Estimated by a model fitted to DFT

polar orthorhombic HfO2 (space group Pca21), S_O substitution next to W on the Hf site by ML-HSE06 (remark: shallow levels aren't counted) => ε(-3/-4) − E_V 5.44 eV
alpha-Al2O3 (space group R-3c), Sb_Al substitutional defect as a nearest neighbour of substitutional F on the O site by surrogate HSE06 (remark: shallow levels aren't counted) => transition level above valence band (-1/-3) 7.2 eV